Rough figures, taken from calculations and perturbed at random.

Question: For the complex formed by silicon replacing germanium and fluorine replacing oxygen (Si_Ge–F_O) in α-quartz germanium(IV) oxide (P3121) (remark: F_O–Si_Ge(-1) has rearranged away from the named sites), what is the ε(1−/1+) − Ev in approximate r²SCAN? Answer: about 3.47 eV.
The short answer is that the approximate HSE ε(2+/3+) − Ev for Zr on La's site next to a vacancy of O in hexagonal La2O3 (P-3m1) is 4.60 eV.
If approximate PBE0 is used for the complex formed by an oxygen interstitial and tungsten replacing hafnium (O_i–W_Hf) in ordered Hf0.5Zr0.5O2 (Pc, ordered alloy phase) (remark: W_Hf–O_i(-5) may not be converged; some electrons of W_Hf–O_i(-5) may be the host's own; W_Hf–O_i(-6) may not be converged; some electrons of W_Hf–O_i(-6) may be the host's own), the resulting ε(6−/5−) − Ev is 5.4 eV.
Density functional theory with approximate r²SCAN puts the ε(4+/6+) − Ev for the complex formed by nitrogen replacing oxygen and gallium replacing hafnium (N_O–Ga_Hf) in ordered Hf0.5Zr0.5O2 (Pc, ordered alloy phase) (remark: Ga_Hf–N_O(+6) may not be converged; Ga_Hf–N_O(+4) has rearranged away from the named sites) at about -0.76 eV.
Method: approximate PBE0; property: ε(2−/0) − Ev; structure: the complex formed by an interstitial lithium atom and aluminum replacing silicon (Li_i–Al_Si) in α-quartz silicon(IV) oxide (remark: some electrons of Al_Si–Li_i(-2) may be the host's own); value: 8.53 eV.
Checked the approximate r²SCAN ε(2−/0) − Ev for Al on Hf's site next to Lu on Hf's site in monoclinic HfO2 (P21/c) (remark: the host may rearrange around Al_Hf–Lu_Hf(0)) and got about 0.05 eV.
Result for F on O's site next to N on O's site in InGaZnO4 (P2/m, an ordered alloy), approximate HSE level, ε(1+/3+) − Ev: 0.92 eV.
For the ε(2−/0) − Ev of Al on Zr's site next to Y on Zr's site in monoclinic ZrO2 (P21/c) (remark: the host may rearrange around Al_Zr–Y_Zr(0)), approximate PBE0 yields 1.84 eV.
